Estimates, from a fitted model

Columns: ML-estimated band gap [eV]; ML-estimated thermal conductivity κ [W/(m K)]
BaBTe3 1.41 0.85
K2OsAu2I6Br6 1.03 0.438
BiBr0.8OCl0.2 2.77 0.89
Ba2Fe0.72Mn0.28Ag1.86Se2O2 1.17 1.19
Cd0.7Be0.3Te 2.18 1.88
Zn0.76Cd0.24WO4 3.75 2.57
Mg0.13Cu0.87O 1.43 4.16
HgO0.7S0.3 1.94 1.13
NaY(PS3)2 (space group P2_1/c, monoclinic) 2.87 1.14
CsCuGdO3 1.78 2.05
Sn1.4Ge0.6TeSe 0.53 0.66
CsFeO2 3.10 3.13
Ga0.96Si0.04Se 2.11 10.1
Cu1.222Ga5.1351Al0.0519Se7.591 1.84 2.79
Li6Mg3MnSi9S25 3.09 1.84
BaMnS3 1.18 1.00
Ba0.98Zn0.02MgS2 3.78 1.58
BaNb2GeSeS3 1.10 1.75
TlBr0.3N0.7 (space group Pm-3m) 1.40 1.39
Rb4Mn3Te16 (space group C2/c) 0.71 0.61
ordered LiAlSe0.5S1.5 (space group C2/c, monoclinic) 4.28 4.73
Pb0.9Ba0.1I2 2.45 0.424
La3AsCl2O5 (space group Cc, monoclinic) 4.42 1.81
La0.48Y0.52Br3 4.98 0.70